ML-r2SCAN predicts that amorphous Co57Fe23B20 (remark: a learned potential made the glass) has a volumetric mass density of 8.1 g/cm³.

ML-r2SCAN+rVV10 predicts that amorphous Ge27As7Se66 (remark: a learned potential made the glass) has a volumetric mass density of 4.2 g/cm³.

ML-r2SCAN+rVV10 predicts that amorphous Si83Co14Al3 oxide (remark: a learned potential made the glass) has a volumetric mass density of 2.5 g/cm³.

ML-r2SCAN+rVV10 gives amorphous Si0.62Mg0.23B0.15O1.032N0.442 (remark: a learned potential made the glass) a volumetric mass density of 2.6 g/cm³.

ML-r2SCAN+rVV10 predicts that amorphous Ba91Zn9 oxynitride with 85% N (remark: a learned potential made the glass) has a volumetric mass density of 5.2 g/cm³.

ML-r2SCAN+rVV10 gives amorphous 73HfO2·27BaO (remark: a learned potential made the glass) a volumetric mass density of 8.0 g/cm³.

ML-r2SCAN predicts that amorphous Co62P13Ge11Zr14 (remark: a learned potential made the glass) has a volumetric mass density of 7.9 g/cm³.

ML-r2SCAN+rVV10 gives amorphous (Ga2O3)0.68(In2O3)0.21(B2O3)0.11 (remark: a learned potential made the glass) a volumetric mass density of 5.3 g/cm³.

ML-r2SCAN+rVV10 predicts that amorphous 65Al2O3·25Ta2O5·10La2O3 (remark: a learned potential made the glass) has a volumetric mass density of 5.2 g/cm³.

ML-r2SCAN+rVV10 gives amorphous Si70Fe16Hf14 oxide (remark: a learned potential made the glass) a volumetric mass density of 3.4 g/cm³.

ML-r2SCAN+rVV10 predicts that amorphous Ge5Te31S64 (remark: a learned potential made the glass) has a volumetric mass density of 3.6 g/cm³.

ML-r2SCAN+rVV10 gives amorphous Ti69Pb22Al9 oxide (remark: a learned potential made the glass) a volumetric mass density of 5.1 g/cm³.

ML-r2SCAN+rVV10 gives amorphous 62.4ZrO2·17.6Y2O3·20HfO2 (remark: a learned potential made the glass) a volumetric mass density of 6.1 g/cm³.

ML-r2SCAN+rVV10 predicts that amorphous Si0.59Mg0.25Ca0.16O1.098N0.328 (remark: a learned potential made the glass) has a volumetric mass density of 2.8 g/cm³.

ML-r2SCAN+rVV10 gives amorphous Sn79Ga14Ge7 oxide (remark: a learned potential made the glass) a volumetric mass density of 6.3 g/cm³.

ML-r2SCAN+rVV10 gives amorphous Ag17P55S28 (remark: a learned potential made the glass) a volumetric mass density of 4.0 g/cm³.